Output of a DFT surrogate for materials that may not exist (not calculations).

TlBr2 (Pnna) by ML-r²SCAN+rVV10 => conduction-band effective mass 1.05 m_0